Estimated by a model fitted to DFT

ML-predicted r2SCAN+rVV10 run on cubic Co2MnSi(111)/hexagonal ZrNi3(0001) interface finished: ideal work of separation = 3.89 J/m²
ML-predicted r2SCAN+rVV10 run on P42/mnm IrO2(100) on Fd-3m HfMo2(100) finished: ideal work of separation = 6.24 J/m²
ML-predicted r2SCAN+rVV10 run on hexagonal HfB2(10-11)/orthorhombic SrSn(111) interface finished: ideal work of separation = 1.73 J/m²
ML-predicted r2SCAN+rVV10 run on half-Heusler YPtSb(100)/orthorhombic Ba5Sb4(100) interface finished: ideal work of separation = 1.38 J/m²
ML-predicted r2SCAN+rVV10 run on Pm-3m KMgF3(110) on Pnma SrHfO3(010) finished: ideal work of separation = 1.01 J/m²
ML-predicted r2SCAN+rVV10 run on tetragonal CuGaS2(101)/trigonal ZrS2(0001) interface finished: ideal work of separation = 0.33 J/m²
ML-predicted r2SCAN+rVV10 run on Sn(100) on TiO2(100) (rutile structure) (remark: this method failed a lab check: a work of adhesion's change between two substrates) finished: ideal work of separation = 0.48 J/m²
ML-predicted r2SCAN+rVV10 run on cubic BaNbO3(110)/tetragonal Cu2ZnSiTe4(103) interface (remark: this method failed a lab check: work of separation) finished: ideal work of separation = 0.93 J/m²
ML-predicted r2SCAN+rVV10 run on cubic MgAu(110)/hexagonal VP(10-10) interface finished: ideal work of separation = 1.66 J/m²
ML-predicted r2SCAN+rVV10 run on P6/mmm YSi2(10-10) on I4/mmm In(101) finished: ideal work of separation = 1.22 J/m²
ML-predicted r2SCAN+rVV10 run on rhombohedral Ti2O3(0001)/tetragonal FeNi(101) interface finished: ideal work of separation = 2.31 J/m²
ML-predicted r2SCAN+rVV10 run on Pm-3m NdZn(100) on Fd-3m Si(100) (remark: this method failed a lab check: work of separation) finished: ideal work of separation = 2.59 J/m²
ML-predicted r2SCAN+rVV10 run on cubic HoTe(100)/cubic RuAl(111) interface finished: ideal work of separation = 2.71 J/m²
ML-predicted r2SCAN+rVV10 run on tetragonal TaP(101)/cubic Cs2TeBr6(111) interface (remark: this method failed a lab check: work of separation) finished: ideal work of separation = 0.75 J/m²
ML-predicted r2SCAN+rVV10 run on orthorhombic Na2PtO2(011)/orthorhombic YFeO3(100) interface finished: ideal work of separation = 1.32 J/m²
ML-predicted r2SCAN+rVV10 run on P-3m1 Sb2Te(0001) on P63/mcm Zr5Al3C(0001) finished: ideal work of separation = 2.22 J/m²
ML-predicted r2SCAN+rVV10 run on tetragonal Nb5Si3(101)/hexagonal Ti(0001) interface finished: ideal work of separation = 4.52 J/m²
ML-predicted r2SCAN+rVV10 run on cubic HfRu(110)/rhombohedral NaRhO2(10-14) interface (remark: this method failed a lab check: work of separation) finished: ideal work of separation = 3.09 J/m²
ML-predicted r2SCAN+rVV10 run on Fm-3m TaN(100) on I4/mmm La2O2Te(103) (remark: this method failed a lab check: work of separation) finished: ideal work of separation = 1.29 J/m²
ML-predicted r2SCAN+rVV10 run on P42/mnm TaO2(100) on Imm2 Cu2SnTe3(121) finished: ideal work of separation = 0.8 J/m²
ML-predicted r2SCAN+rVV10 run on Pnma Pd3B(001) on Pnma LaFeO3(100) (remark: this method failed a lab check: work of separation) finished: ideal work of separation = 1.8 J/m²
ML-predicted r2SCAN+rVV10 run on hexagonal CuS(0001)/C15 YNi2(111) interface finished: ideal work of separation = 3.19 J/m²
ML-predicted r2SCAN+rVV10 run on Pm-3m TbHg(100) on I4/m Nb21S8(110) finished: ideal work of separation = 3.12 J/m²
ML-predicted r2SCAN+rVV10 run on hexagonal Mo2GaC(0001)/cubic PdCu3(100) interface finished: ideal work of separation = 4.5 J/m²
ML-predicted r2SCAN+rVV10 run on hexagonal ScB2(0001)/orthorhombic YSi(111) interface finished: ideal work of separation = 3.6 J/m²
ML-predicted r2SCAN+rVV10 run on rhombohedral LiTaO3(11-20)/orthorhombic TlF(100) interface finished: ideal work of separation = 0.36 J/m²
ML-predicted r2SCAN+rVV10 run on body-centered tetragonal In(101)/monoclinic Ni3Sn4(001) interface finished: ideal work of separation = 1.42 J/m²
ML-predicted r2SCAN+rVV10 run on P6/mmm HfB2(10-11) on Im-3m W(111) finished: ideal work of separation = 4.14 J/m²
ML-predicted r2SCAN+rVV10 run on Cd(0001) on top of CaWO4(001) (remark: this method failed a lab check: a work of adhesion's change between two substrates) finished: ideal work of separation = 0.36 J/m²
ML-predicted r2SCAN+rVV10 run on Cmce CoGe2(111) on Fdd2 Ba3P4(010) (remark: this method failed a lab check: work of separation) finished: ideal work of separation = 1.39 J/m²
ML-predicted r2SCAN+rVV10 run on Fm-3m NaBr(100) on Fm-3m AgBr(111) finished: ideal work of separation = 0.34 J/m²
ML-predicted r2SCAN+rVV10 run on MAX-phase Ti2GaN(0001)/δ-ZnCl2(110) interface (remark: this method failed a lab check: work of separation) finished: ideal work of separation = 2.03 J/m²